Machine-learning estimates, not calculations

trigonal tantalum hemicarbide (0001)/orthorhombic RbO (011) interface / ML-r²SCAN+rVV10 (remark: this method failed a lab check: work of separation) / work of separation (WoS): 0.47 J m-2
hexagonal Nb₂AlC (101̄0)/hexagonal samarium (0001) interface / ML-r²SCAN+rVV10 / work of separation (WoS): 2.59 J m-2